Formula & Symmetry & Case & Theory & Remark & Result \\
\hline
amorphous Zn-Ga-Mg-O (cation ratio Zn:Ga:Mg = 46:33:21) & - & - & ML-r2SCAN with HSE06's shift & a learned potential made the glass; this method failed a lab check & refractive index at 633 nm 1.901 \\
Au$_3$Cs$_2$FrP$_2$ & R$\bar{3}$m & - & ML-r2SCAN+rVV10 shifted to the HSE06 gap & - & refractive index at long wavelengths 2.65 \\
YLa$_3$P$_2$ & Immm & - & ML-r2SCAN+rVV10 & - & cohesive energy 5.21 eV/atom \\
Co$_2$Mn$_2$AtI$_3$Cl$_4$ & C2/c & - & ML-r2SCAN+U+rVV10 & - & distance to the next conduction band of its spin 0.02 eV \\
InAs$_3$O$_6$ & P2$_1$ & - & ML-r2SCAN+U and HSE06 & - & highest polar longitudinal frequency 862 cm-1 \\
alpha-Mo$_3$Bi$_2$O$_{12}$ & - & N atom occupying an O lattice site & ML-r2SCAN, against HSE06's band edges & - & defect's deepest level, from the nearer band edge 1.47 eV \\
Mo$_3$V$_2$P$_3$ & Ibam & - & ML-r2SCAN & - & least unscreened plasma energy over polarisations 2.70 eV \\
C$_{11}$H$_{19}$NO$_8$ & P2$_1$ & - & ML-r2SCAN+rVV10 shifted to the HSE06 gap & - & birefringence at 589 nm 0.094 \\
W$_2$BeLa$_2$Ba$_2$O$_{12}$ & R$\bar{3}$ & temp. 300 K & ML-r2SCAN & - & frequency below which heat is carried (50%) 47.9 cm-1 \\
Cd2GeSnP4 & I-4 & - & ML-r2SCAN & - & highest longitudinal phonon frequency at gamma 374 cm-1 \\
Ga$_3$CoNb$_6$ & Amm2 & - & ML-r2SCAN & - & volume 16.3 Å³/atom \\
C14Na14AgN5O2 & P2/c, #13 & - & ML-r2SCAN+rVV10 shifted to the HSE06 gap & - & efficiency of an ideal solar cell 0.5 μm thick by direct absorption 3.3 % \\
Mn3Be2O5 & I4/mmm & - & ML-r2SCAN & - & volume 9.42 Å³/atom \\
Cu$_3$Au (100) contact to CdAs$_2$ (110) & - & - & ML-r2SCAN+rVV10 with HSE06 band edges & this method failed a lab check & hole barrier 0.74 eV \\
TaScC$_4$ & P6/mmm & - & ML-r2SCAN & - & mean interband ε2 from 800 to 2500 nm 22.0 \\
Re (0001) deposited on t-HfO$_2$ (100) & - & - & ML-r2SCAN+rVV10 & - & interface dipole 2.03 eV \\